formula & symmetry & functional & R(633 nm) [%] \\
\hline
ScCu5Ge2 & P4/mmm & ML-r²SCAN & 58 \\
BaAg$_4$Cu$_8$ & I4/mmm, No. 139 & ML-r²SCAN & 71 \\
Pd$_6$SnB$_2$ & C2/c, No. 15 & ML-r²SCAN & 55 \\
LaCu$_{12}$ & I4/mmm, No. 139 & ML-r²SCAN & 66 \\
NiCoSe$_4$ & P2/m, No. 10 & ML-r2SCAN+rVV10 & 55 \\
Ce$_2$ScNi$_4$Ag$_3$Pd$_2$ & R3m, No. 160 & ML-r²SCAN & 59 \\
La3ZrPd4 & Imm2 & ML-r²SCAN & 51 \\
LaIr$_4$B$_4$ & P321, No. 150 & ML-r²SCAN & 49 \\
Mo2Os2N & P63/mmc & ML-r²SCAN & 57 \\
BaFePt2 & R-3m & ML-r²SCAN & 50 \\
EuNpSe$_4$ & R$\bar{3}$m, No. 166 & ML-r2SCAN+U & 25 \\
La$_2$MgIn$_9$ & P4/mmm, No. 123 & ML-r²SCAN & 79 \\
Sc7Cu14PdPtRh7 & Cmm2 & ML-r²SCAN & 54 \\
Ba$_4$CoCu$_2$Si$_2$N$_6$ & Pmmm, No. 47 & ML-r²SCAN & 23 \\
Ir2PrSb2 & I4/mmm & ML-r²SCAN & 48 \\
Ca$_2$Pr$_3$In$_{12}$NiRh$_4$ & P$\bar{3}$m1, No. 164 & ML-r²SCAN & 56 \\
Zr4GaNi & I-42d & ML-r²SCAN & 59 \\
CrRh$_3$ & Pm$\bar{3}$m, No. 221 & ML-r²SCAN & 74 \\
Ag12Pt3Sn & P4/mmm & ML-r²SCAN & 72 \\
La$_2$Rh$_3$Cu$_2$ & C2/m, No. 12 & ML-r²SCAN & 57 \\
PdIrS$_4$ & R$\bar{3}$m, No. 166 & ML-r2SCAN+U & 42 \\
Nb4Pt3S9 & R-3 & ML-r²SCAN & 40 \\
WVIr$_6$ & P4/mmm, No. 123 & ML-r²SCAN & 65 \\
MnNbRh2 & Pmmn & ML-r²SCAN & 57 \\
Si4ZrRh5 & P4/mmm & ML-r²SCAN & 50 \\
Sc2Ru4ZnAl & P4/mmm & ML-r²SCAN & 53 \\
PuAu$_2$As$_2$ & I4/mmm, No. 139 & ML-r²SCAN & 52 \\
Ca$_7$Ge$_3$P$_2$ & Cmmm, No. 65 & ML-r²SCAN & 37 \\
ScHf$_2$N & R3m, No. 160 & ML-r²SCAN & 48 \\
YbTiGe & P$\bar{6}$2m, No. 189 & ML-r²SCAN & 48 \\
K$_2$Zn$_3$Bi$_3$ & P6$_3$/mcm, No. 193 & ML-r2SCAN+rVV10 & 39 \\
LaScPt2B2 & P1 & ML-r²SCAN & 50 \\